LiNdBeMoO6 (space group P21)
functional: ML-r²SCAN
static dielectric constant ε0: 19

CeS2 (space group P1)
functional: ML-r2SCAN and r2SCAN+rVV10
static dielectric constant ε0: 31

SrAl2Se2S2 (space group P1)
functional: ML-r2SCAN and r2SCAN+rVV10
static dielectric constant ε0: 10

CeCr(BO3)2 (space group R-3)
functional: ML-r2SCAN+U, with HSE06's ε∞
static dielectric constant ε0: 12

Cs10YHf2P3O18 (space group P21/c)
functional: ML-r2SCAN+U, with HSE06's ε∞
static dielectric constant ε0: 10

La3Nd2I15O45 (space group P63)
functional: ML-r²SCAN
static dielectric constant ε0: 12

Ga2Ge2O7 (space group C2/c)
functional: ML-r2SCAN and r2SCAN+rVV10
static dielectric constant ε0: 8

PdCrSbO6 (space group P42nm)
functional: ML-r2SCAN+U and HSE06
static dielectric constant ε0: 12

LiMnPO4 (space group P1)
functional: ML-r2SCAN+U and HSE06
static dielectric constant ε0: 7

LaCu(SO4)2 (space group P-3m1)
functional: ML-r²SCAN
static dielectric constant ε0: 11

CsBa2US5 (space group Immm)
functional: ML-r2SCAN+rVV10 and PBEsol+U
static dielectric constant ε0: 15

K2TiSi6O15 (space group P-1)
functional: ML-r2SCAN and HSE06
static dielectric constant ε0: 7

ordered K0.5Li0.5NH2 (space group Pc)
functional: ML-r²SCAN
static dielectric constant ε0: 7

Gd4Tm3Ti3BO18 (space group Cmc21)
functional: ML-r²SCAN
static dielectric constant ε0: 20

Sr3FeRhO6 (space group R-3c)
functional: ML-r2SCAN+U and HSE06
static dielectric constant ε0: 14

Ba4FeTi2O10 (space group Pbca)
functional: ML-r2SCAN+U and HSE06
static dielectric constant ε0: 23